A fitted model's guesses for materials that may not exist.

With ML-r2SCAN with HSE06 band edges, we obtain for a substitutional Mg impurity at the Hg site in W4Hg3S8 [R3m, no. 160] (in the growth that favours it most) (remark: further charges may be stable) a defect formation enthalpy with the Fermi energy at midgap of 1.36 eV.
With ML-r2SCAN+rVV10 with HSE06 band edges, we obtain for a substitutional P impurity at the S site in Zn15SrSeS15 [Pc, no. 7] (in the growth that favours it most) (remark: further charges may be stable) a defect formation enthalpy with the Fermi energy at midgap of 0.59 eV.